Surrogate-model predictions

A single Na atom replacing Ge and Si on the Ge sublattice on neighbouring sites in argutite (GeO2) was studied in estimated HSE06 (remark: shallow levels aren't counted), where its charge transition level (+1/0) below the conduction band minimum equals 3.22 eV. Within ML-predicted HSE06, a tungsten atom occupying a hafnium site next to yttrium replacing a hafnium atom in polar orthorhombic HfO2 is found to have a fixed-charge binding energy for W_Hf(+2) + Y_Hf(-1) → W_Hf–Y_Hf(+1) of 0.48 eV. Within ML-HSE06, Sn migration by the vacancy mechanism in ZnS (space group F-43m) (zinc-blende, on Zn's site, paired with a vacancy of Zn, charge 0) is found to have a migration barrier of 1.67 eV. Within surrogate HSE06, Ca_i, q = +2 in cuprite Cu2O is found to have a rate-limiting migration barrier of 0.3 eV. Within surrogate HSE06, Nb on Zn's site next to a vacancy of O in wurtzite ZnO (remark: shallow levels aren't counted) is found to have a +5/+3 ionization level above the VBM of 0.45 eV. Within ML-estimated HSE06, the P_Si-S_C pair in 3C-SiC is found to have a binding energy with the Fermi level at mid-gap of -1.47 eV. A complex of C at a P site and a W_In substitution in zinc-blende InP (space group F-43m) was studied in estimated HSE06, where its binding energy when E_F lies at mid-gap equals 0.9 eV. Within ML-predicted HSE06, substitutional C on the O site paired with one As atom in place of a host Zr atom at nearest-neighbour distance in monoclinic ZrO2 (space group P21/c) is found to have a binding energy for As_Zr(+1) + C_O(0) → As_Zr–C_O(+1) of 2.87 eV. One N atom in place of a host O atom with interstitial Cr as its nearest neighbour in HfZrO4 (space group Pc) (an ordered alloy) was studied in ML-HSE06 (remark: shallow levels aren't counted), where its transition level above valence band (+5/+3) equals 1.22 eV. Palladium replacing a carbon atom next to an iron interstitial in C (space group Fd-3m) was studied in surrogate HSE06, where its neutral complex dissociation energy equals 4.45 eV. Al on W's site next to interstitial Cl in bulk 2H-WSe2 was studied in ML-estimated HSE06 (remark: shallow levels aren't counted), where its -1/-2 thermodynamic level (from VBM) equals 0.63 eV. Within ML-HSE06, the 1NN complex of interstitial Ni with P occupying one O site in θ-Al2O3 (space group C2/m) (remark: shallow levels aren't counted) is found to have a position of the +1/0 level above the VBM of 3.2 eV. The Cd interstitial in charge state +2 in Si (space group Fd-3m) (diamond-cubic) was studied in estimated r2SCAN, where its energy barrier for diffusion (excluding formation) equals 0.57 eV. Within ML-HSE06, the nearest-neighbour configuration of O at an interstitial site and P substituting for Sn in rutile SnO2 is found to have a binding energy associated with P_Sn(+1) + O_i(+1) → P_Sn–O_i(+2) of 0.4 eV. Within surrogate r2SCAN, Br_i carrying total charge -1 in ZrSiO4 (zircon-type) is found to have a diffusion barrier of 0.14 eV. Nb replacing Be complexed with the vanadium interstitial in wurtzite beryllium oxide was studied in surrogate HSE06, where its pair binding energy (E$_F$ = E$_v$ + E$_g$/2, isolated defects minus complex) equals 0.42 eV. Within ML-predicted HSE06, the V_B-Na_i complex in bulk hexagonal BN is found to have a binding energy (attraction positive) for v_B(-1) + Na_i(+1) → v_B–Na_i(0) of 2.72 eV. Substitutional Al on the Ga site and a single Cl atom replacing N side by side in wurtzite GaN (space group P63mc) was studied in ML-estimated HSE06 (remark: shallow levels aren't counted), where its location of ε(+2/0) above the valence band edge equals 2.97 eV. Within ML-estimated HSE06, the C-on-La substitution as a nearest neighbour of the O monovacancy in hexagonal La2O3 (space group P-3m1) (remark: shallow levels aren't counted) is found to have a transition level above valence band (+5/+4) of 0.17 eV. Within estimated HSE06, Ga occupying one Si site immediately neighbouring substitutional Ga on the Si site in beta-Si3N4 (space group P63/m) is found to have a E_B (neutral) of 0.38 eV. Within surrogate r2SCAN, vacancy-assisted K on Ta sites (with V_Ta) in bcc Ta is found to have a migration enthalpy of 1.35 eV. Within surrogate HSE06, Li on Mo's site next to Zn on Mo's site in bulk 2H-MoS2 (remark: shallow levels aren't counted) is found to have a E(-1/-2) − E_VBM of 0.75 eV. Within estimated HSE06, Mg on Zn's site next to Sn on Zn's site in cubic ZnSe is found to have a binding energy when E_F lies at mid-gap of 0.09 eV. Within ML-estimated r2SCAN, the -2 state of Sr substituting Ca and migrating via a Ca vacancy in fluorite CaF2 is found to have a migration enthalpy of 2.42 eV.